Surrogate-model predictions

formula	case	method	result
m-HfO2	nearest-neighbor pair of interstitial lithium and yttrium at a hafnium site	surrogate HSE06	neutral-state association energy 5.28 eV
SiC	Bi in interstitial configuration in charge state +5, 3C	ML-estimated HSE06	migration barrier 4.4 eV